Output of a DFT surrogate for materials that may not exist.

With ML-DFT (r2SCAN), we obtain for the (100) Ag1 Ga1 O2 surface in #33 a surface energy per unit area of 1.02 J m⁻².